elemental tin (Sn) in I4_1/amd, isolated Ti solute atom by ML-DFT (r2SCAN) -> enthalpy of dissolution of the solute from its elemental form 0.63 eV
MnZnCoO4 (manganese zinc cobalt oxide) in P2 by ML-r2SCAN, quasi-harmonic to first order -> αV/3 at room temperature (r2SCAN) 7.1 10⁻⁶/K
HfNi–a-HfSiO4 interface, interfacial oxygen 2 nm⁻² by ML-DFT (r2SCAN) (remark: a learned potential made the glass) -> W_sep (unrelaxed) 2.61 J/m²
ordered GeTe0.25S0.75 in P-1, Zr_Ge center by an ML model of the study of a defect (r2SCAN+rVV10, against HSE06's band edges) (remark: further charges may be stable) -> defect formation energy for a midgap Fermi level, minimized over the allowed atomic chemical potentials 2.24 eV
film of Sn(100) on CoSi(110) by ML-r2SCAN+rVV10 (remark: this method failed a lab check) -> interfacial work of separation 1.55 J/m²
amorphous (Ta2O5)0.226(TiO2)0.356(Lu2O3)0.144(BaO)0.274 by ML-r2SCAN with HSE06's shift (remark: a learned potential made the glass; this method failed a lab check) -> predicted Tauc gap 4.57 eV
palladium (Pd) in P6_3/mmc, (0001) facet by ML-r2SCAN+rVV10 -> work function 5.33 eV
NaSr4GeSe4 in P-4 by ML-hybrid DFT (HSE06) -> predicted bandgap 1.34 eV
MgIn deposited on Si(001) by ML-r2SCAN with HSE06 band edges (remark: this method failed a lab check) -> Ec − EF at the interface 0.39 eV
HoGa3C3 (holmium gallium carbide) in P6_3/mmc by ML-DFT (r2SCAN) -> electron band mass 0.33 m_0
NaBaScCl6 (sodium barium scandium chloride) in P-31c by ML-r2SCAN and r2SCAN+rVV10 -> static dielectric constant κ 6.9
magnesium germanium nitride (MgGeN2) in R-3m, (10-14) facet by ML-DFT (r2SCAN) -> valence band maximum below the vacuum level 4.78 eV
amorphous Hf0.82Sc0.18O0.409N1.001 by ML-r2SCAN+rVV10 (remark: a learned potential made the glass) -> energy of formation -2.33 eV atom⁻¹
amorphous Ta57B20Ti23 by ML-DFT (r2SCAN) (remark: a learned potential made the glass; the modulus is about 15% above a fully relaxed glass's) -> Young modulus 164 GPa
Sn2GaRu in Pmmm by ML-DFT (PBEsol) -> resistivity ρ at 300 K 29.7 μΩ cm
Ca2Ga2Ge2C in C2/m by ML-DFT (r2SCAN) -> modulus of rigidity 38.1 GPa
intermetallic Ho5Sc15Bi9 in I-4 by ML-r2SCAN+rVV10 -> plasma frequency 1.27 eV
ordered Li3AlIn0.5Ga7.5As10 in Pm, (212) facet, from the bulk band edges by ML-r2SCAN+rVV10 -> valence band maximum below the vacuum level 4.85 eV
intermetallic Zn2MgAl in P4/mmm, (111) facet by ML-DFT (r2SCAN) -> surface energy 0.73 J/m²
Rh3In in P4/mmm by ML-r2SCAN+rVV10 -> modulus of rigidity 93 GPa
InxGa1−xAs (x = 0.3125)/Al0.75Ga0.25As0.375P0.625 heterojunction grown on GaAs(001) by ML-HSE06+SOC (remark: this method failed a lab check) -> valence band offset ΔEv (positive if lower in Al0.75Ga0.25As0.375P0.625) 0.75 eV
Ba2CaBi3Ru3O18 in P-31c, F on O's site, in the growth that favours it most by ML-r2SCAN with HSE06 band edges (remark: further charges may be stable) -> formation energy (EF = Eg/2) 0.17 eV
Zn(0001) on LaInO3(100) (orthorhombic perovskite structure) by ML-r2SCAN+rVV10 with HSE06 band edges -> Ec − EF at the interface 1.27 eV
crystalline MoAu–a-Al2O3 interface, interfacial oxygen 2 nm⁻² by ML-DFT (r2SCAN) (remark: a learned potential made the glass) -> W_sep (unrelaxed) 1.71 J/m²
intermetallic MgZn3Al3 in P6_3/m, (10-10) facet by an ML model of the study of adsorption in HSE06 (starting from r2SCAN's structures) -> HSE06 adsorption energy of H 0.01 eV
CuSn3(PO4)3 in Imm2 by ML-r2SCAN+U -> electron band mass 1.39 m_0
InTe(111) on a Li2O(111) substrate by ML-r2SCAN+rVV10 (remark: this method failed a lab check) -> interfacial work of separation 0.36 J/m²
BiCdInS4 (bismuth cadmium indium sulfide) in Imma, neutral Va_S center, S-rich by ML-DFT (r2SCAN) -> E_f 2.03 eV
Mg15BeS16 in I-43m, (100) surface by ML-DFT (r2SCAN) -> valence band maximum below the vacuum level 6.04 eV
PdCu deposited on AlGaAs2(001) by ML-DFT (r2SCAN) -> interface energy per unit area 0.12 J/m²
intermetallic LaSnBi in Cmcm, (150) facet by ML-DFT (r2SCAN) -> surface energy 0.74 J/m²
Rb3GeSe3 in C2/c by ML-r2SCAN+rVV10 -> mh* 2.32 m_0